Learned estimates of DFT results for known or invented materials (not first-principles results).

* UCrNb [P63/mmc]: ML-r²SCAN electrical resistivity at 300 K 50 μΩ-cm
* La8Y3MgGa8H4 [P4/mbm]: ML-r²SCAN electrical resistivity at 300 K 176 μΩ-cm